* BaCa3Hf7O20 (space group P-6): ML-r²SCAN shifted to the HSE06 gap Abbe number (νd) 44.3
* Ca2GeBr6 (space group P-31m): ML-r²SCAN+rVV10 volume per atom 31.3 Å3/atom